Crystal, Space group, Theory, Electron mass (along c) [m_e]
KSmS2, R-3m, ML-r2SCAN+rVV10, 0.7
F12GaKSr2Ti, P-31c, ML-r²SCAN, 39
CsH4N2O2P, P43212, ML-r²SCAN, 0.5
CeClNiO2, Cmc21, ML-r2SCAN+U, 6